Estimated by a model fitted to DFT

According to surrogate r²SCAN+rVV10, Cmcm YGe3(010) on Pnma Pt3Ge2(001) has a work of separation of 2.43 J/m².
According to surrogate r²SCAN+rVV10, the Ir₃Si(001) (I4/mcm)/KBr(100) (Fm3̄m) interface (remark: this method failed a lab check: work of separation) has a work of separation of 0.57 J/m².
At the surrogate r²SCAN+rVV10 level, the Ni₂Ge(101) (Pnma)/MgPdF₆(011̄2) (R3̄) interface (remark: this method failed a lab check: work of separation) shows a work of separation of 2.06 J/m².
At the surrogate r²SCAN+rVV10 level, the BaMg₂P₂(0001) (P3̄m1)/Ga₂O₃(0001) (R3̄c) interface shows a work of separation of 1.88 J/m².
At the surrogate r²SCAN+rVV10 level, the Cu₃NbSe₄(100) (P4̄3m)/LaGaO₃(100) (Pnma) interface shows a work of separation of 0.74 J/m².
At the surrogate r²SCAN+rVV10 level, the Pt₃Si(110) (C2/m)/CuTe(001) (Pmmn) interface shows a work of separation of 0.98 J/m².
According to surrogate r²SCAN+rVV10, the NiSb(101̄0) (P6₃/mmc)/YSi₂(001) (I4₁/amd) interface has a work of separation of 1.29 J/m².
At the surrogate r²SCAN+rVV10 level, R-3m B13C2(01-12) on C2/m Ni3Sn4(100) shows a work of separation of 3.63 J/m².
At the surrogate r²SCAN+rVV10 level, the GaAs(110) (F4̄3m)/LaOS(111) (Cmce) interface shows a work of separation of 0.5 J/m².
At the surrogate r²SCAN+rVV10 level, the Zr₂N₂S(0001) (P6₃/mmc)/4H SiC(0001)A interface shows a work of separation of 4.15 J/m².
According to surrogate r²SCAN+rVV10, Ccce AuSn4(010) on Pa-3 ZnSe2(100) (remark: this method failed a lab check: work of separation) has a work of separation of 0.62 J/m².
At the surrogate r²SCAN+rVV10 level, the KCuO₂(110) (Cmcm)/PbTiO₃(110) (Pm3̄m) interface shows a work of separation of 0.68 J/m².
At the surrogate r²SCAN+rVV10 level, Ga(010) on Cu2O(111) (cuprite structure) (remark: this method failed a lab check: a work of adhesion's change between two substrates) shows a work of separation of 1.76 J/m².
According to surrogate r²SCAN+rVV10, P-31m Ta2N(10-10) on R-3m Y2C(10-14) has a work of separation of 2.53 J/m².
At the surrogate r²SCAN+rVV10 level, the Nb(110) (Im3̄m)/WC(112̄0) (P6̄m2) interface shows a work of separation of 5.03 J/m².
At the surrogate r²SCAN+rVV10 level, the Ni₃C(011̄2) (R3̄c)/SnSe(100) (Pnma) interface (remark: this method failed a lab check: work of separation) shows a work of separation of 2.26 J/m².